Estimates, from a fitted model

compound | ML-estimated bulk modulus [GPa]
Ru2Mg2CuSc2 105
HgIn2O4 155
CCu0.03Hg0.0002O3Pb0.0098Zn0.96 126
Ni2CdAg2 117
Cu6Ti2Ca8I3N11 82
Nb0.7Ru1.3 272
Hf2Eu2O7 180
RbEr2I7 12.0
NaAsH6C2SeO3 15.8
Mn2Tl1.79Cu0.21O7 185
tetragonal Al2BeF8 (space group #110) 57
Ni3Ba 73
LaAsS4 41.8
YSnPb2 54
Hg7.35Cu0.15As4Cl6 30.4
CoBr3 14.9